Estimates, from a fitted model

Columns: ML-estimated bulk modulus [GPa]; ML-estimated thermal conductivity κ [W/(m K)]; ML-estimated volume per atom [Å^3]; ML-estimated highest phonon frequency [cm⁻¹]
Ba0.9Ca0.1P2O6 is 51, 1.8, 13.93, 1238
sodium osmium oxide (NaOs2O6) is 160, 5.9, 12.41, 762
tantalum niobium oxide (Ta0.97Nb0.03O2) is 240, 3.8, 11.61, 763
CuSi2ZnO6 (space group C2/c) is 106, 4.0, 10.70, 1093
CrTeBr (space group Pmmn) is 17.7, 3.0, 26.7, 263
Mg8Co2Au2O11 is 155, 3.8, 10.53, 676
Pr2Sc2SeIr2O12 is 123, 2.1, 12.98, 812
F7Mg2NaSr is 71, 2.2, 12.51, 569
Cd2Os2S7 is 73, 3.6, 19.30, 408
gadolinium silver phosphide (GdAg3P2) (space group C2/m) is 85, 1.0, 18.85, 285
Li2FeSiO5 is 96, 4.7, 9.99, 1007
Zn0.74Fe0.153Yb0.027Mg0.08Al2O4 is 210, 7.5, 9.61, 814
copper iron oxide (CuFeO3) is 148, 6.8, 9.94, 609
iron phosphide (Fe3P5) is 162, 17, 12.69, 500
zirconium magnesium oxide (ZrMgO3) is 161, 7.3, 11.21, 702
sodium calcium cadmium fluoride (NaCaCd2F7) is 73, 1.4, 13.25, 460
intermetallic Be22Pt is 143, 53, 8.40, 854
strontium antimonide (SrSb) is 38.0, 1.8, 36.1, 170
CsLi2BS8P2 is 18.4, 1.2, 23.3, 786
Nb3Br7 is 25.6, 1.7, 25.6, 310
rubidium potassium platinum nitride (RbKPtN2) (space group P-3m1) is 33.9, 2.4, 21.8, 952
NbN0.0297C0.9603 is 302, 61, 10.98, 582
cesium gallium silver fluoride (Cs2GaAgF6) is 42.7, 0.9, 17.63, 529
Cu4Ta2S9 is 28.6, 3.7, 21.1, 445